Neural-network predictions for possibly hypothetical materials (not first-principles results)

Si (100) with a TiW (100) [bcc (100)] overlayer, coincidence cell 3 by ML-r2SCAN+rVV10 (remark: this method failed a lab check) => work of separation (WoS) 4.03 J/m²
DyPd2Ge2 (I4/mmm) by ML-r2SCAN => incompressibility 125 GPa
tetragonal TiZr$_4$Se$_{10}$ (P$\bar{4}$2$_1$m), (110) surface plane by ML-r2SCAN => surface energy per unit area 0.32 J/m²
triclinic Sn$_2$Cr$_2$O$_7$ (P$\bar{1}$) by ML-r2SCAN => m$_h$* 8.8 m_e
a-Ge$_{24}$Se$_{22}$S$_{54}$ (at.%) by ML-r2SCAN+rVV10 (remark: a learned potential made the glass) => ΔE$_{form}$ -0.18 eV atom⁻¹
cubic Y$_4$GeS$_3$ (Pm$\bar{3}$m), (211) surface plane by ML-r2SCAN+rVV10 => surface energy per unit area 1.22 J/m²
monoclinic Sr$_2$MnO$_3$ (C2/c), (10$\bar{1}$) surface plane, from the bulk band edges by ML-HSE06 => VBM depth below vacuum 3.59 eV
Tl$_3$Sb/ZrO$_2$ by ML-r2SCAN (remark: a learned potential made the glass) => rigid work of separation 0.35 J/m²
HgCd3S4 (P-43m) by ML-r2SCAN+rVV10 => m$_h$* 0.89 m_e
pyrochlore Pt$_2$In$_2$O$_7$, (211) surface plane by ML-r2SCAN+U+rVV10 => surface energy per unit area 2.36 J/m²
cubic Hf$_6$Sc$_2$S (Fm$\bar{3}$m) by ML-r2SCAN => shear modulus μ 46.0 GPa
monoclinic Mg$_6$TeSe$_2$S$_3$ (C2/m) by ML-HSE06 => optical permittivity ε$_{opt}$ 5.77